Learned estimates of DFT results for possibly hypothetical materials (not calculations).

SrCa7Ti8S24 (#119), (114) surface by ML-DFT-r2SCAN -> specific surface energy 0.54 J/m^2
K3GaSe2 (R32), (10-11) surface by ML-DFT-r2SCAN -> specific surface energy 0.20 J/m^2
Ta7N9 (#150), (20-21) surface by ML-DFT-r2SCAN -> specific surface energy 2.15 J/m^2
Ca6Cd3Ga4Ni3S18 (#121), (102) surface by ML-DFT-r2SCAN -> specific surface energy 0.58 J/m^2
Hf5As4 (#193), (11-22) surface by ML-DFT-r2SCAN -> specific surface energy 1.16 J/m^2
Li2Tl4C9Se3 (#62), (203) surface by ML-DFT-r2SCAN -> specific surface energy 0.21 J/m^2
Yb2HfTa3AlGe3 (I4/mmm), (103) surface by ML-DFT-r2SCAN -> specific surface energy 1.70 J/m^2
Ti3TaGe2C2 (#156), (10-10) surface by ML-DFT-r2SCAN -> specific surface energy 1.87 J/m^2